Properties predicted by machine learning for materials that may not exist

## a-Ba0.74Ni0.26
ML-r²SCAN results
remark: a learned potential made the glass
mass density: 4.76 g/cm^3

## amorphous In55Zn32Sb13 oxide
ML-r2SCAN+rVV10 results
remark: a learned potential made the glass
mass density: 6.49 g/cm^3

## a-Ti0.51Si0.24Ta0.14W0.11
ML-r²SCAN results
remark: a learned potential made the glass
mass density: 7.87 g/cm^3

## amorphous Si94Lu6 oxide
ML-r2SCAN+rVV10 results
remark: a learned potential made the glass
mass density: 2.54 g/cm^3

## non-crystalline Ti0.63Sc0.37Ox
ML-r2SCAN+rVV10 results
remark: a learned potential made the glass
mass density: 3.92 g/cm^3

## non-crystalline Al0.89Ge0.11Ox
ML-r2SCAN+rVV10 results
remark: a learned potential made the glass
mass density: 3.44 g/cm^3

## non-crystalline Mg0.75Sn0.14W0.08In0.03Ox
ML-r2SCAN+rVV10 results
remark: a learned potential made the glass
mass density: 4.50 g/cm^3

## amorphous Ta51Ba33Ti12Co4 oxide
ML-r2SCAN+rVV10 results
remark: a learned potential made the glass
mass density: 6.52 g/cm^3

## amorphous Ir55Bi33Hf12 oxide
ML-r2SCAN+rVV10 results
remark: a learned potential made the glass
mass density: 8.88 g/cm^3

## amorphous Sn56Al29Sr15 oxynitride with 41% N
ML-r2SCAN+rVV10 results
remark: a learned potential made the glass
mass density: 5.41 g/cm^3

## non-crystalline Ti0.78Na0.22Ox
ML-r2SCAN+rVV10 results
remark: a learned potential made the glass
mass density: 3.69 g/cm^3

## non-crystalline Si0.58K0.35Zr0.07Ox
ML-r2SCAN+rVV10 results
remark: a learned potential made the glass
mass density: 2.48 g/cm^3

## non-crystalline In0.73Si0.19Ge0.08Ox
ML-r2SCAN+rVV10 results
remark: a learned potential made the glass
mass density: 5.87 g/cm^3

## non-crystalline Te0.49La0.23Sb0.15Ge0.13
ML-r2SCAN+rVV10 results
remark: a learned potential made the glass
mass density: 5.84 g/cm^3

## non-crystalline Ta0.56Al0.3Bi0.14Ox
ML-r2SCAN+rVV10 results
remark: a learned potential made the glass
mass density: 6.85 g/cm^3

## non-crystalline Te0.84In0.1Ge0.06
ML-r2SCAN+rVV10 results
remark: a learned potential made the glass
mass density: 5.71 g/cm^3